# Output of a DFT surrogate for possibly hypothetical materials

According to ML-r²SCAN+rVV10, CuAu(101) on top of layered boron nitride-structured BN(0001) (remark: this method failed a lab check) has a work of separation of 0.45 J/m^2.

According to ML-HSE06, the Dy3GaSe6 (010) surface in Cmc2_1 (from the bulk band edges) (remark: 4f levels left out) has an ionization energy of 6.96 eV.

At the ML-r2SCAN level, Na4O4Zr in P2_1/c shows a predicted band gap of 3.55 eV.

At the ML-r2SCAN level, V2C on diamond(001) shows an interfacial energy σ of 4.28 J/m^2.